These calculated values have been blurred a little, so none is exact

## wurtzite AlN, Zr on the Al sublattice with Y occupying one Al site as its nearest neighbour
approximate HSE06 results
binding energy (positive if they attract) (Fermi level at the conduction band's bottom): 0.74 eV

## Si (Fd-3m), In migration by the vacancy mechanism, diamond-cubic, on Si's site, paired with a vacancy of Si, charge 0, unpaired electrons: 1
approximate r2SCAN results
migration barrier (in all three dimensions): 2.81 eV